{"formula": "tetragonal ScTi30B4Sb18P2", "sg": "I-42d, No. 122", "xc": "ML-DFT-r2SCAN", "plasma energy ħω_p [eV]": 1.52}
{"formula": "trigonal Zn-In-Ni-Sn compound ZnIn8NiSn2", "sg": "P3m1, No. 156", "xc": "ML-DFT-r2SCAN", "estimated E_gap [eV]": 0.00}
{"formula": "Zn4InAsSe4", "sg": "P1", "case": "Ag on Zn's site", "xc": "an ML model of the study of a defect (r2SCAN+rVV10, against HSE06's band edges, with one trapped carrier's self-interaction removed)", "remark": "further charges may be stable", "E_form (mid-gap Fermi level, growth conditions favoring the defect) [eV]": 0.60}
{"formula": "F-43m ZnTe(110) on F-43m BeTe(110)", "xc": "ML-r2SCAN+rVV10 with HSE06 band edges", "valence band discontinuity ΔE_v (positive if higher in the film) [eV]": 0.00}
{"formula": "trigonal BaCdW2O8 (barium cadmium tungsten oxide)", "sg": "P-3m1, No. 164", "case": "(01-12) slab, from the bulk band edges", "xc": "ML-DFT-HSE06", "ionization potential (IP) [eV]": 8.61}
{"formula": "cubic osmium dioxide (OsO2)", "sg": "Fm-3m, No. 225", "xc": "ML-DFT-r2SCAN", "electron-phonon resistivity at 300 K [μΩ·cm]": 15.7}
{"formula": "rhombohedral BaCeP2 (barium cerium phosphide)", "sg": "R-3m, No. 166", "case": "(11-20) slab, from the bulk band edges", "xc": "ML-r2SCAN+rVV10", "ionization potential (IP) [eV]": 3.73}
{"formula": "titanium nitride (001) on nickel disilicide (110)", "xc": "ML-r2SCAN+rVV10", "remark": "this method failed a lab check", "interfacial work of separation [J/m^2]": 1.54}
{"formula": "monoclinic TlTaO2F2(10-2) slab", "sg": "P2_1/c, No. 14", "case": "from the bulk band edges", "xc": "ML-DFT-r2SCAN", "ionization potential (IP) [eV]": 6.99}
{"formula": "Sr3SbPdS", "sg": "C2", "xc": "ML-DFT-r2SCAN", "plasma energy ħω_p [eV]": 1.34}
{"formula": "rhombohedral Ti-Nb-Ni compound TiNb6Ni6", "sg": "R-3m, No. 166", "xc": "ML-DFT-r2SCAN", "estimated E_gap [eV]": 0.00}
{"formula": "monoclinic C10H20N2NiO4", "sg": "P2_1/c, No. 14", "xc": "ML-DFT-HSE06", "estimated E_gap [eV]": 4.96}
{"formula": "amorphous Se0.52Ga0.31Si0.17", "xc": "ML-r2SCAN with HSE06's shift", "remark": "a learned potential made the glass; this method failed a lab check", "estimated Tauc band gap [eV]": 1.63}
{"formula": "monoclinic Cs3CaYZrS6", "sg": "P2_1/c, No. 14", "xc": "ML-DFT-r2SCAN", "ΔE_f [eV per atom]": -2.00}
{"formula": "tetragonal Y2Ir5GaB2 (yttrium iridium gallium boride)", "sg": "P4/mbm, No. 127", "xc": "ML-DFT-r2SCAN", "plasma energy ħω_p [eV]": 2.40}
{"formula": "cubic rhodium(110) on top of tetragonal silver gallium selenide (101)", "xc": "ML-r2SCAN+rVV10 with HSE06 band edges", "remark": "this method failed a lab check", "n-SBH [eV]": 0.56}
{"formula": "monolayer PtSe2 on Cr(100)", "xc": "ML-r2SCAN+rVV10 with HSE06 band edges", "remark": "this method failed a lab check", "n-SBH [eV]": 1.59}
{"formula": "amorphous Te0.78Se0.19P0.03", "xc": "ML-r2SCAN with HSE06's shift", "remark": "a learned potential made the glass; this method failed a lab check", "estimated Tauc band gap [eV]": 0.54}
{"formula": "tetragonal YCoSi (yttrium cobalt silicide)", "sg": "P4/nmm, No. 129", "xc": "ML-DFT-PBEsol", "electron-phonon resistivity at 300 K [μΩ·cm]": 31.5}
{"formula": "BaPbY2O2F6", "sg": "R3m", "xc": "ML-r2SCAN, quasi-harmonic to first order", "average linear CTE at 300 K (r2SCAN) [×10⁻⁶ K⁻¹]": 14.9}
{"formula": "tetragonal MgZn3Se4 (magnesium zinc selenide)", "sg": "P4_2/mnm, No. 136", "case": "Se on the Zn site", "xc": "ML-r2SCAN with HSE06 band edges", "remark": "further charges may be stable", "ε(0/−) − E_v [eV]": 1.87}
{"formula": "cubic silicon (Si)", "sg": "Im-3m, No. 229", "case": "dilute In dopant", "xc": "ML-DFT-r2SCAN", "dissolution energy from the elemental solute [eV]": 1.49}
{"formula": "gallium(010) on copper aluminum oxide (01−12)", "xc": "ML-r2SCAN+rVV10", "remark": "this method failed a lab check", "interfacial work of separation [J/m^2]": 0.90}
{"formula": "HfGeO4", "sg": "I41/amd", "xc": "ML-PBE0", "static relative permittivity": 13.1}